These calculated values have been blurred a little, so none is exact.

The approximate r²SCAN+rVV10 with HSE06 band edges data give the barrier height Φ_Bn for P6/mmm ScB2(0001) on R-3 CaSnO3(0001) (remark: this method failed a lab check: a barrier's change between two metals on one substrate) as about -0.95 eV.
Approximate r²SCAN+rVV10 with HSE06 band edges barrier height Φ_Bn for cubic cobalt disilicide (110)/ferroelectric orthorhombic zirconia(110) (remark: this method failed a lab check: a barrier's change between two metals on one substrate): 1.70 eV.
The value we adopt for the approximate r²SCAN+rVV10 with HSE06 band edges barrier height Φ_Bn of Pnma Ir3Si4(100) on Cmce BaB2Se6(001) (remark: this method failed a lab check: a barrier's change between two metals on one substrate) is about 0.50 eV.
The value we adopt for the approximate r²SCAN with HSE06 band edges barrier height Φ_Bn of an Y3Si5 contact to silicon(001), with segregated In (remark: this method failed its lab check) is 0.07 eV.
